# Learned estimates of DFT results for known or invented materials

Calculations on NiSc$_2$O$_4$ (I4$_1$/amd) with ML-r2SCAN+U yield a bulk modulus of 167 GPa. Calculations on BeGeO$_3$ (R-3c) (temperature: 300) with ML-r²SCAN yield a mean lattice thermal conductivity with one isotope of each element at 300 K by the Boltzmann equation in r2SCAN of 22.7 W/(m K). With ML-r²SCAN, we obtain for the (116) surface of YPd2B2C (I4/mmm) a work function of 3.92 eV. Calculations on gallium(II) sulfide (GaS) (P6$_3$/mmc) with ML-r2SCAN+rVV10 yield a mean lattice thermal conductivity with one isotope of each element at 300 K by the Boltzmann equation in r2SCAN of 29.5 W/(m K). Calculations on Ti$_2$BRh(001) (Pmmm) with ML-r²SCAN yield a surface energy of 2.32 J/m². With ML-r2SCAN+rVV10 with HSE06 band edges, we obtain for the NbSe$_2$/monolayer SnS$_2$ contact (remark: this method failed a lab check) an electron barrier of 0.76 eV. Calculations on IrSi$_7$O$_{16}$ (R3) with ML-r²SCAN yield an electronic permittivity by r2SCAN of 2.56. Calculations on the Al$_{0.5625}$Ga$_{0.4375}$As$_{0.0625}$Sb$_{0.9375}$–InAs$_{0.125}$P$_{0.3125}$Sb$_{0.5625}$ heterointerface (substrate: GaSb(001)) with ML-HSE06+SOC (remark: this method failed a lab check) yield an electron barrier from the first layer into the second of -0.92 eV. With ML-r2SCAN with HSE06 band edges, we obtain for a VRh$_3$/In$_2$AsP(001) Schottky junction (remark: this method failed a lab check) an electron barrier of 0.08 eV. Calculations on aluminum antimonate (AlSbO$_4$) (I4$_1$md) with ML-r²SCAN yield a static permittivity of 10.5. With ML-r²SCAN, we obtain for amorphous SiO2/HfO2 with an oxide layer of 75% Ho and 25% In (remark: a learned potential made the glass; this method failed a lab check; the HfO2 is largely crystalline) a threshold shift of -0.281 V. With ML-r2SCAN+rVV10 with HSE06 band edges, we obtain for R-3m RbHoS2(0001) on Pmn21 AgCo2PS4(010) (remark: 4f levels left out) a valence offset (film less substrate) of 1.40 eV. With ML-r²SCAN, we obtain for Si$_2$HgS$_4$ (I4$_1$/amd) a mean electron mass of 0.64 electron masses. Calculations on Cl on Se's site in Ag2In2TeSe3 (C2) with ML-HSE (remark: further charges may be stable) yield a transition level above valence band (+1/0) of 0.94 eV. With ML-r2SCAN+rVV10, we obtain for a perovskite YScO$_3$(100)/InSe(0001) [P-6m2] junction (remark: this method failed a lab check) a work of separation of 0.35 J/m². With ML-HSE, we obtain for Sr$_3$GeSe$_4$ (P4/mmm) an estimated band gap of 1.58 eV. Calculations on Mn$_2$Ni$_5$Ge (P4/mmm) with ML-r²SCAN yield an energy of formation of -0.23 eV per atom. With ML-HSE, we obtain for Ti on Al's site in AlF3 (R-3c) (remark: further charges may be stable) a transition level above valence band (0/-1) of 8.33 eV. Calculations on two-layer VIrTe$_4$ with ML-r2SCAN+rVV10 (remark: this method failed a lab check) yield a work of separation of 0.413 J/m². Calculations on Si–Ta–Y–O–N glass (22.1 at.% Si, 9.8 at.% Ta, 4.4 at.% Y, 40.8 at.% O and 22.9 at.% N) with ML-r²SCAN (remark: a learned potential made the glass) yield a formation energy of -2.26 eV/atom. Calculations on Pm-3m CoGa(110) on I222 Ag2BaSnS4(001) with ML-r2SCAN+rVV10 with HSE06 band edges (remark: this method failed a lab check) yield an electron barrier of 0.88 eV. Calculations on Ba$_3$AsP (P2$_1$/c) with ML-r²SCAN yield a bulk modulus of 29.4 GPa. Calculations on CsNa$_5$O$_3$(0001) (P-3m1) with ML-r2SCAN+U+rVV10 yield a surface energy of 0.25 J/m². Calculations on ZnCoMnF$_6$ (P-31c) with ML-HSE yield an estimated band gap of 4.66 eV.